Predictions of a model fitted to DFT for known or invented materials:

P-3m1 TiS2(0001)/I4/mcm TlInSe2(100) interface | ML-r2SCAN+rVV10 with HSE06 band edges | valence band offset (film relative to the substrate) 0.0 eV
P-3m1 La2O2Se(01-11)/P6_3/mmc BaNiO3(11-20) interface | ML-r2SCAN+rVV10 with HSE06 band edges | valence band offset (film relative to the substrate) 2.1 eV
P2_1/m ZrSe3(001)/R-3m TlBiS2(01-12) interface, fit 2 | ML-r2SCAN+rVV10 with HSE06 band edges | valence band offset (film relative to the substrate) -0.6 eV
Fm-3m LiCl(100)/Pm-3m BaSnO3(110) interface | ML-r2SCAN+rVV10 with HSE06 band edges | valence band offset (film relative to the substrate) 0.0 eV
P6_3/mmc MoS2(0001)/Pnma Sb2Se3(101) interface | ML-r2SCAN+rVV10 with HSE06 band edges | valence band offset (film relative to the substrate) 0.1 eV
P-4m2 Si3Ge(110) [diamond structure (100)] on Pca21 HfO2(100) | ML-r2SCAN+rVV10 with HSE06 band edges | valence band offset (film relative to the substrate) 4.3 eV
Pnma YAlO3(100)/I-42d CuAlSe2(110) interface | ML-r2SCAN+rVV10 with HSE06 band edges | valence band offset (film relative to the substrate) -3.3 eV
F-43m LiZnP(110)/I-42d CuAlS2(110) interface | ML-r2SCAN+rVV10 with HSE06 band edges | valence band offset (film relative to the substrate) 0.9 eV